Estimates, from a fitted model

Each compound, then its ML-estimated energy gap [electronvolts]
Pb₀.₉₅Sr₀.₀₅S: 0.56
Bi3P0.3Sb0.7O7: 3.07
LaAgGeS₃.₉O₀.₁: 2.81
HfCu₃S₄: 2.10
Ba₆GeIn₂Se₁₁: 2.12
Mg0.78Zn0.22O: 5.86
CP₀.₉As₂.₁N₂Cl₁₃: 3.53
Cl₂Cu₉Mn₄O₁₈: 1.39
Cu₀.₆Zn₂.₄Sb₂O₈: 2.98
Rb₂In₃AgSe₆: 1.71
CsLuO₂: 4.64
F-43m Ga₀.₇₉₆In₀.₂₀₄As₀.₃₃Sb₀.₆₇: 0.55
Tl0.05Li1.95TeS3: 1.91
CdSiSb2: 0.99
CdCu₁.₈₅Ag₀.₁₅SnSe₄: 0.94
SrTeSO₆: 4.42
EuZn₀.₂Cd₁.₈Sb₂: 0.48
Li₅BiAs₄O₁₄: 3.91
F-43m SrCN: 3.59
CaC₂(OBr)₂: 4.10
Y₂CdI₈: 3.34
NaCr(BrO₄)₂: 2.61
V₄GaErS₉: 0.47
TbP₄H₀.₉₉K₀.₀₁O₁₂: 7.73